Estimates for ideal, clean interfaces

* Pm-3m TiRe(100) on Fm-3m Ar(110): surrogate r2SCAN+rVV10 (remark: this method failed a lab check: work of separation) work of separation 0.2 J m⁻²
* rhombohedral Zr$_3$O (0001) on a trigonal SnSe$_2$ (0001) substrate: surrogate r2SCAN+rVV10 (remark: this method failed a lab check: work of separation) work of separation 3.8 J m⁻²
* P63/mmc V2AlC(0001) on Pm-3m ThRh3(111): surrogate r2SCAN+rVV10 work of separation 5 J m⁻²
* fcc Pt (111) on a tetragonal Nb$_5$Si$_3$ (100) substrate: surrogate r2SCAN+rVV10 work of separation 5.2 J m⁻²
* Pnma TcP3(100) on P43212 Cu2S(102): surrogate r2SCAN+rVV10 work of separation 1 J m⁻²
* cubic TiCoSb (110) on a cubic CaSe (100) substrate: surrogate r2SCAN+rVV10 work of separation 0.9 J m⁻²
* R3m NiS(02-21) on Pbcn Mo2C(010): surrogate r2SCAN+rVV10 work of separation 3.1 J m⁻²
* P-31m Ta2N(11-2-1) on P4/mmm CuAu(101): surrogate r2SCAN+rVV10 work of separation 3.2 J m⁻²
* tetragonal MnIr (110) on an orthorhombic Mo$_2$C (101) substrate: surrogate r2SCAN+rVV10 work of separation 4.3 J m⁻²
* trigonal IrGe$_4$ (10$\bar{1}$0) on a GaSe (0001) (P6$_3$/mmc) substrate: surrogate r2SCAN+rVV10 (remark: this method failed a lab check: work of separation) work of separation 0.5 J m⁻²
* orthorhombic CaTi$_2$O$_4$ (010) on a cubic YZn (100) substrate: surrogate r2SCAN+rVV10 work of separation 2.4 J m⁻²
* cubic CdF$_2$ (111) on a rhombohedral NaInSe$_2$ (01$\bar{1}$2) substrate: surrogate r2SCAN+rVV10 work of separation 0.4 J m⁻²
* Pu2C3-type Y$_2$C$_3$ (110) on a rhombohedral Sr$_2$NBr (10$\bar{1}$4) substrate: surrogate r2SCAN+rVV10 (remark: this method failed a lab check: work of separation) work of separation 1.2 J m⁻²
* F-43m CuI(110) on I4/mmm Th2N2Te(103): surrogate r2SCAN+rVV10 work of separation 0.6 J m⁻²
* tetragonal AlGaAs$_2$ (100) [zincblende (110)] on a tetragonal CuGaSe$_2$ (110) substrate: surrogate r2SCAN+rVV10 work of separation 1.6 J m⁻²
* I4/m Ti4O5(101) on Cmcm TaB(010): surrogate r2SCAN+rVV10 work of separation 4.4 J m⁻²